Estimates, from a fitted model

# ML-estimated optical refractive index; ML-estimated thermal conductivity [W/m·K]
SrAl4Se7 is 2.3 0.86
BaSrMgF6 is 1.5 1.59
RbGaI4 [Pnma, No. 62] is 2.0 0.486
Sr3LaZn3F15 is 1.5 1.30
Cs3RbFeCl6 is 1.6 0.59
Cd3As1.75P0.25 is 3.8 1.52
Cs2CaTiIrF12 is 1.5 0.78
BaNa2O8W2 is 1.8 1.60
CsPd2I4 is 2.3 0.63
Ag5Al3F14 is 1.5 1.40
RbAlTe2 is 2.3 1.12
Mg3Ge2O7 is 1.8 7.2
Ba3Fe2P6H6O18 is 1.6 1.93
Te4Pb3O11 is 2.2 1.24
NaAuC2N2 is 1.8 2.02
CaNaBO3 is 1.6 2.96